Rough figures, taken from calculations and perturbed at random

crystal	case	method	transition level (2+/0) below E_c [eV]
monoclinic Ga₂O₃	chlorine-hydrogen pair (Cl_O–Hᵢ)	approximate HSE06 hybrid DFT	0.18